A fitted model's guesses for known or invented materials.

KLaO2 (R-3m), at 300 K by ML-r2SCAN+rVV10 => phonon thermal conductivity of the isotopically pure crystal 5 W m-1 K-1
Mg1 Mn1 Se2 (R3m) by ML-r2SCAN+rVV10 => bulk modulus K 53 GPa